A fitted model's guesses for possibly hypothetical materials (not simulated directly).

Task: estimate the ML-r²SCAN with HSE06 band edges result for a gallium antisite on the yttrium site in Y3GaSe6 (Cmc21, No. 36) (remark: further charges may be stable).
Answer: (0/1−) acceptor level above the valence band 1.86 eV

Q: What does ML-r²SCAN+rVV10 give for lithium(110) on a tungsten trioxide (001) substrate (remark: this method failed a lab check)?
A: The work of separation is 2.82 J/m2.

Task: estimate the ML-r²SCAN+rVV10 result for Na2Sn2S5 (C2/c).
Answer: m_e* 0.54 m_0

Task: estimate the ML-r²SCAN+rVV10 with HSE06 band edges result for Cmcm CaAg(001) on a P63/mmc lithium arsenide (0001) substrate (remark: this method failed a lab check).
Answer: n-type SBH -0.13 eV